Estimates for ideal, clean interfaces

cubic LaNi2(110) on a hexagonal Cr2AlC(10-10) substrate; ML-predicted r2SCAN+rVV10; separation work: 2.79 J/m^2
tetragonal TaRu(101) on a tetragonal InGaAs2(112) [zincblende (110)] substrate; ML-predicted r2SCAN+rVV10 (remark: this method failed a lab check: work of separation); separation work: 2.26 J/m^2
cubic FeCo(110) on a tetragonal CuInS2(101) substrate; ML-predicted r2SCAN+rVV10 (remark: this method failed a lab check: work of separation); separation work: 2.12 J/m^2
hexagonal Ru(10-10) on a cubic ThSe(100) substrate; ML-predicted r2SCAN+rVV10; separation work: 3.62 J/m^2